formula, symmetry, method, remark, result
amorphous Hf89Te11 oxide, -, ML-r²SCAN+rVV10, a learned potential made the glass, density 8.93 g/cm³
ZrTi2Ga2Pt3Pb, F-43m, ML-HSE06 hybrid DFT, -, electronic permittivity 19.0